Surrogate-model predictions

Within ML-r2SCAN+rVV10, orthorhombic Rh₂O₃(100) on top of tetragonal WO₃(001) is found to have a work of interfacial separation of 1.1 J/m2.